Task: estimate the ML-r²SCAN+rVV10 result for amorphous Ba–Zr–O (22.4 at.% Ba, 18.4 at.% Zr and 59.2 at.% O) (remark: a learned potential made the glass).
Answer: density 5.28 g/cm3

Q: What does ML-DFT (r2SCAN) give for LaZn3Ga in I4mm?
A: The free-carrier plasma frequency is 5.27 eV.

Q: What does ML-r²SCAN+rVV10 give for a film of orthorhombic Ba2PdF6(100) on chalcopyrite-type CuPN2(110), fit 3 (remark: this method failed a lab check)?
A: The work of separation W_sep is 1.07 J/m2.

Q: What does ML-DFT (r2SCAN) give for amorphous Ag77Si23 oxide (remark: a learned potential made the glass)?
A: The ε(0) is 13.7.

Q: What does ML-HSEsol give for Li3Cu5O4 in R-3m?
A: The predicted band gap is 2.31 eV.

Q: What does ML-DFT (r2SCAN) give for Fr2TeBrClF4 in P-1?
A: The r2SCAN electronic dielectric constant is 2.63.

Q: What does ML-DFT (r2SCAN) give for a neutral Ca vacancy in CaIn5O8 in R-3m (Ca-rich)?
A: The energy of formation is 4.39 eV.

Task: estimate the ML-r²SCAN+rVV10 result for Nb2Te3 in P21/m.
Answer: heat of formation -0.54 eV/atom

Task: estimate the ML-DFT (r2SCAN) result for BaAl2Mo3WO16 in Ia-3d.
Answer: predicted band gap 3.92 eV

Q: What does ML-DFT (r2SCAN) give for MnPtCd in Imm2?
A: The electrical resistivity at 300 K is 12.1 uOhm cm.

Q: What does ML-DFT (r2SCAN) give for In5SiSe in P4/mmm?
A: The bulk modulus K is 45.2 GPa.

Q: What does ML-DFT (r2SCAN) give for the (101) surface of V4Ga3Co6AgAu4 in Pm?
A: The workfunction is 4.51 eV.